Estimated by a model fitted to DFT

Task: estimate the surrogate r²SCAN+rVV10 result for Cu₃Au(111) on lithium tantalate (101̄0) (remark: this method failed a lab check: a work of adhesion's change between two substrates).
Answer: work of separation 0.9 J/m²

Q: What does surrogate r²SCAN+rVV10 give for P3̄m1 magnesium bromide (0001) covered by P6₃/mmc zirconium(101̄1) (remark: this method failed a lab check: work of separation)?
A: The work of separation is 0.5 J/m².

Q: What does surrogate r²SCAN+rVV10 give for P2₁/m titanium trisulfide (001) covered by Fddd titanium disilicide (010) (remark: this method failed a lab check: work of separation)?
A: The work of separation is 1.2 J/m².

Task: estimate the surrogate r²SCAN+rVV10 result for iron(110) on barium fluoride (110) (remark: this method failed a lab check: a work of adhesion's change between two substrates).
Answer: work of separation 0.5 J/m²

Task: estimate the surrogate r²SCAN+rVV10 result for Pmc2₁ AlGaN₂(100) [wurtzite (11-20)] covered by R3̄c gallium oxide (011̄2).
Answer: work of separation 3.6 J/m²

Q: What does surrogate r²SCAN+rVV10 give for P6₃/mmc titanium(0001) covered by Pm3̄m AuZn(110)?
A: The work of separation is 3.9 J/m².

Q: What does surrogate r²SCAN+rVV10 give for chromium(110) on Pd-ended PdCoO₂(0001) (remark: this method has passed no lab check, and failed one on pairs that react)?
A: The work of separation is 5.6 J/m².

Task: estimate the surrogate r²SCAN+rVV10 result for P6/mmm aluminum diboride (0001) covered by C2/m CuAl(101̄).
Answer: work of separation 2.5 J/m²